1. SrThSe3O3 in P-421m, neutral Sr vacancy, Sr-rich: ML-DFT (r2SCAN) formation energy 8.02 eV
2. Sc2TiTe5 in Pnma, #62, V(Te)^{0}, μ_Te at the Te-rich limit: ML-DFT (r2SCAN) formation energy 2.01 eV
3. Sc8Rh2Al in Imm2, #44, V(Al)^{0}, μ_Al at the Al-rich limit: ML-DFT (r2SCAN) formation energy 2.56 eV
4. SrY3Pt in Cmmm, neutral Y vacancy, Y-rich: ML-DFT (r2SCAN) formation energy 1.65 eV
5. ScRh3 in Pm-3m, #221, V(Sc)^{0}, μ_Sc at the Sc-rich limit: ML-DFT (r2SCAN) formation energy 4.94 eV
6. NdSb2 in Pnma, neutral Sb vacancy, Sb-rich: ML-r²SCAN+rVV10 formation energy 1.00 eV
7. Y6WO12 in R-3, #148, V(Y)^{0}, μ_Y at the Y-rich limit: ML-DFT (r2SCAN) formation energy 13.54 eV
8. Ti2Nb4S9 in P-1, neutral S vacancy, S-rich: ML-DFT (r2SCAN) formation energy 3.55 eV